Surrogate-model predictions for real and hypothetical materials

compound & space group & method & remark & κ_min [W/mK] \\
\hline
Ti10Au3Sb3 & P-62m, No. 189 & ML-r2SCAN & probably metallic, and in good metals electrons carry most of the heat & 0.817 \\
Fe2Nb4O13 & P2_1/c, No. 14 & ML-r2SCAN+U & - & 1.28 \\
HfVZn8Ga2Ni4 & P4/mmm, No. 123 & ML-r2SCAN & probably metallic, and in good metals electrons carry most of the heat & 0.99 \\
Ca6Tm3In9Te11Se19 & P6_3mc, No. 186 & ML-r2SCAN+rVV10 & - & 0.417 \\
Rb2PbBr6 & Fm-3m, No. 225 & ML-r2SCAN+rVV10 & - & 0.255 \\
YScFe2Si2C & Cm, No. 8 & ML-r2SCAN & probably metallic, and in good metals electrons carry most of the heat & 1.37 \\
Ba3Sr24Tb3InCu & P4/mmm & ML-r2SCAN & probably metallic, and in good metals electrons carry most of the heat & 0.241 \\
YLaAu2 & Pmc21 & ML-r2SCAN & probably metallic, and in good metals electrons carry most of the heat & 0.392 \\